# Machine-learning estimates for real and hypothetical materials (not first-principles results)

Task: estimate the ML-HSE06 hybrid DFT result for Sb on Ge's site in Ge (P63/mmc) (remark: further charges may be stable).
Answer: (0/+) thermodynamic transition level above the valence band edge 0.5 eV

Task: estimate the ML model of the study of a defect (r2SCAN, against HSE06's band edges) result for a Cu substitutional on O in ZnH$_2$C$_4$O$_4$ (C2/c) (remark: further charges may be stable).
Answer: formation energy of the defect with the Fermi level at mid-gap, under growth conditions that favour it 2.8 eV

Task: estimate the ML model of a dielectric-dependent hybrid + SOC result for β-In0.25Ga1.75O3/β-AlIn0.5Ga0.5O3 on β-AlIn0.25Ga0.75O3(−201) (remark: this method failed a lab check).
Answer: conduction band lineup (β-AlIn$_{0.5}$Ga$_{0.5}$O$_3$ measured from β-In$_{0.25}$Ga$_{1.75}$O$_3$) 0.3 eV

Task: estimate the ML-HSE06 hybrid DFT result for Sr7Ca3SiP3N5 (Cmce).
Answer: predicted band gap 1.8 eV

Task: estimate the ML-r2SCAN meta-GGA result for MnLi$_3$S$_3$ (R$\bar{3}$).
Answer: m$_e$* 1.8 mₑ

Q: What does ML-r2SCAN meta-GGA give for FeV$_8$ (I4/mmm)?
A: The plasma frequency ω$_p$ is 5.3 eV.

Q: What does ML-HSE06 hybrid DFT give for Bi$_2$MgSrBa(310) (Cmc2$_1$) (from the bulk band edges)?
A: The ionization energy is 3.4 eV.

Task: estimate the ML model of a learned potential result for melt-quenched amorphous SiAlLaON (28.4 at.% Si, 8.2 at.% Al, 2.3 at.% La, 38.5 at.% O and 22.6 at.% N).
Answer: mass per unit volume 3.0 g cm⁻³

Q: What does ML-r2SCAN meta-GGA give for Ru$_2$ScSi$_2$(103) (I4/mmm)?
A: The work function Φ is 4.5 eV.

Q: What does ML-r2SCAN+rVV10 with HSE06 band edges give for monolayer MoSi2N4 on IrO2(110) (remark: this method failed a lab check)?
A: The barrier height Φ$_{Bn}$ is 1.6 eV.

Task: estimate the ML-r2SCAN meta-GGA result for Sr2CrO4 (I4/mmm).
Answer: predicted band gap 0.2 eV

Q: What does ML-r2SCAN meta-GGA give for OsHo$_2$B$_6$ (Cm)?
A: The shear modulus G is 178 GPa.

Task: estimate the ML-r2SCAN meta-GGA result for Ti2Ni2PdO8 (P-3m1).
Answer: high-frequency dielectric constant ε$_∞$ (r2SCAN) 7.1

Task: estimate the ML-r2SCAN with HSE06's shift result for melt-quenched amorphous boron zinc oxide (Zn/(B+Zn) = 0.37) (remark: a learned potential made the glass; this method failed a lab check).
Answer: predicted Tauc gap 5.0 eV

Q: What does ML-r2SCAN meta-GGA give for RhAs/GaN(10$\bar{1}$0)?
A: The interfacial energy is 1.6 J/m2.

Task: estimate the ML model of a dielectric-dependent hybrid + SOC result for the NaNb$_{0.25}$Ta$_{0.75}$O$_3$/LaSc$_{0.25}$Al$_{0.75}$O$_3$ heterojunction, strained to NaTa$_{0.75}$Nb$_{0.25}$O$_3$ (001) (remark: this method failed a lab check).
Answer: conduction band lineup (LaAl$_{0.75}$Sc$_{0.25}$O$_3$ measured from NaTa$_{0.75}$Nb$_{0.25}$O$_3$) 2.2 eV

Q: What does ML-r2SCAN meta-GGA give for GeO$_4$Se (Pnma)?
A: The high-frequency dielectric constant ε$_∞$ is 3.6.

Q: What does ML-r2SCAN meta-GGA give for CuAu$_4$Sr$_2$As$_3$ (P$\bar{4}$m2)?
A: The predicted band gap is 0.0 eV.

Task: estimate the ML-r2SCAN meta-GGA result for AgPd$_3$Mn$_2$ (Cmmm).
Answer: formation energy -0.4 eV per atom

Q: What does ML-r2SCAN with HSE06 band edges give for RuSb on O-terminated diamond(001) (remark: this method failed a lab check)?
A: The barrier height Φ$_{Bn}$ is 3.0 eV.

Task: estimate the ML-r2SCAN meta-GGA result for Zr6PtBi (Pm-3).
Answer: formation energy -0.4 eV per atom

Q: What does ML-r2SCAN+rVV10 with HSE06 band edges give for the TlAlF$_4$(001)/Ge(100) heterointerface?
A: The valence band lineup (TlAlF$_4$ measured from Ge) is -3.0 eV.

Q: What does ML-r2SCAN+U give for K$_6$Ni$_5$TeO$_{24}$ (R3)?
A: The shear modulus G is 23 GPa.

Task: estimate the ML-r2SCAN+U+rVV10 result for HfNiI$_6$ (P$\bar{3}$1m).
Answer: formation energy -0.8 eV per atom

Task: estimate the ML-r2SCAN+rVV10 with HSE06 band edges result for Fm-3m InTe(100) on I-42m Cu2HgGeS4(110) (remark: this method failed a lab check).
Answer: barrier height Φ$_{Bn}$ 0.3 eV

Task: estimate the ML-HSE06 hybrid DFT result for AuSeCl (Pnma).
Answer: predicted band gap 1.5 eV

Q: What does ML-r2SCAN meta-GGA give for Ta$_4$CN$_3$(10$\bar{1}$1) (P6$_3$/mmc)?
A: The surface energy γ is 3.0 J/m2.

Q: What does ML-HSE06 hybrid DFT give for a F substitutional on S in AlCd$_2$AgS$_4$ (Pmn2$_1$) (remark: further charges may be stable)?
A: The (0/+) thermodynamic transition level above the valence band edge is 2.3 eV.

Task: estimate the ML-r2SCAN meta-GGA result for crystalline NbBaC$_2$/a-HfO$_2$ (remark: a learned potential made the glass; this method failed a lab check).
Answer: effective gate work function φ$_m$,eff 3.4 eV

Q: What does ML-r2SCAN meta-GGA give for GaIrO$_3$ (R$\bar{3}$c) (temperature: 300)?
A: The lattice contribution to the thermal conductivity at 300 K (directional average, single isotope per element, r2SCAN + BTE) is 29 W/mK.

Task: estimate the ML-r2SCAN meta-GGA result for VNpRbO$_6$ (C2).
Answer: m$_e$* 6 mₑ

Q: What does ML-r2SCAN on a learned potential's paths give for Sc migration by the vacancy mechanism in La2RhSc10 (I4/mmm) (path: the easiest)?
A: The activation barrier for hopping is 0.6 eV.